Output of a DFT surrogate for real and hypothetical materials (not first-principles results)

[ML-DFT-PBEsol] V2B2C (R-3m): phonon-limited resistivity at 300 K = 11 μΩ cm
[ML-PBEsol + spin-orbit coupling] Ti4Bi3Pt3O19 (P-4m2): phonon-limited resistivity at 300 K = 76 μΩ cm
[ML-DFT-r2SCAN] GaGe6Sm2 (C2/m): phonon-limited resistivity at 300 K = 47 μΩ cm
[ML-DFT-r2SCAN] V5Ge2Si (I4/mcm): phonon-limited resistivity at 300 K = 57 μΩ cm
[ML-DFT-r2SCAN] Fe21Mo5Ni15P16 (I4/m): phonon-limited resistivity at 300 K = 97 μΩ cm
[ML-DFT-PBEsol] AgCdMoScTc2 (Fm-3m): phonon-limited resistivity at 300 K = 36 μΩ cm
[ML-DFT-PBEsol] BiNi2V (Cmcm): phonon-limited resistivity at 300 K = 77 μΩ cm
[ML-DFT-r2SCAN] LaSn2 (P-1): phonon-limited resistivity at 300 K = 71 μΩ cm
[ML-DFT-r2SCAN] Mg4ScZr (Pmmm): phonon-limited resistivity at 300 K = 33 μΩ cm
[ML-DFT-r2SCAN] CuPt2Rh2 (P-31m): phonon-limited resistivity at 300 K = 13 μΩ cm
[ML-DFT-PBEsol] AgAsBa (P-6m2): phonon-limited resistivity at 300 K = 58 μΩ cm
[ML-DFT-r2SCAN] N5Ta2Ti2 (C2/m): phonon-limited resistivity at 300 K = 71 μΩ cm